{"compound": "Sr3Ag2Mg2P4", "space_group": "P-3m1", "method": "ML-r2SCAN meta-GGA", "transverse sound speed [km/s]": 3.11}
{"compound": "Zn2Sn3Sb2O13", "space_group": "P-1", "method": "ML-r2SCAN meta-GGA", "volume [Å³/atom]": 11.9}